ML estimates for known or invented materials (not first-principles results):

## stack of two PdTeO₃ monolayers
ML-r²SCAN+rVV10 results
remark: this method failed a lab check
reversible work of separation per unit interface area: 0.564 J/m²

## stack of two Mg₂Tl₂S₅ monolayers
ML-r²SCAN+rVV10 results
remark: this method failed a lab check
reversible work of separation per unit interface area: 0.324 J/m²

## stack of two Co(OH)₂ monolayers
ML-r²SCAN+rVV10 results
remark: this method failed a lab check
reversible work of separation per unit interface area: 0.621 J/m²

## bilayer HfNBr
ML-r²SCAN+rVV10 results
remark: this method failed a lab check
reversible work of separation per unit interface area: 0.254 J/m²

## bilayer SrHI
ML-r²SCAN+rVV10 results
remark: this method failed a lab check
reversible work of separation per unit interface area: 0.251 J/m²

## stack of two VCl₃ monolayers
ML-r²SCAN+rVV10 results
remark: this method failed a lab check
reversible work of separation per unit interface area: 0.199 J/m²

## stack of two HfTeSe monolayers
ML-r²SCAN+rVV10 results
remark: this method failed a lab check
reversible work of separation per unit interface area: 0.287 J/m²

## stack of two Sb₃Te₄ monolayers
ML-r²SCAN+rVV10 results
remark: this method failed a lab check
reversible work of separation per unit interface area: 0.353 J/m²

## stack of two BaCNTeCl(H₂O) monolayers
ML-r²SCAN+rVV10 results
remark: this method failed a lab check
reversible work of separation per unit interface area: 0.474 J/m²

## stack of two BiSbTe₃ monolayers
ML-r²SCAN+rVV10 results
remark: this method failed a lab check
reversible work of separation per unit interface area: 0.308 J/m²

## stack of two CdC₂N₂S₂ monolayers
ML-r²SCAN+rVV10 results
remark: this method failed a lab check
reversible work of separation per unit interface area: 0.221 J/m²

## stack of two CrNi₂Se₂ monolayers
ML-r²SCAN+rVV10 results
remark: this method failed a lab check
reversible work of separation per unit interface area: 0.407 J/m²